Crystal; Symmetry; Functional; Static dielectric constant
NaAlSi3O8; Pm; ML-DFT-r2SCAN; 4.93
tristrontium tungstate; P21/c, no. 14; ML-DFT-r2SCAN; 22.1
BaAl2W2Se10; P-1; ML-r²SCAN+rVV10 and HSE06; 12.5
Y4BeIn2O12; P-1; ML-DFT-r2SCAN; 14.7
SrNi4O8; R-3m, no. 166; ML-r²SCAN+U, with HSE06's ε∞; 10.0
Rb2NiS2; Immm; ML-DFT-r2SCAN; 7.9
Fe4O9; C2/m; ML-r²SCAN+U and PBEsol+U; 20.1
Tl3Sn2SbF10; R3c, no. 161; ML-DFT-r2SCAN; 17.8
Cs6Sb3As5C6; Pm, no. 6; ML-r²SCAN and r²SCAN+rVV10; 7.2
GaSiSe; P-3m1, no. 164; ML-DFT-r2SCAN; 9.6
Sc2Al4Ga12O27; Immm, no. 71; ML-DFT-r2SCAN; 12.0
LiTlSiF6; P312; ML-r²SCAN and HSE06; 9.0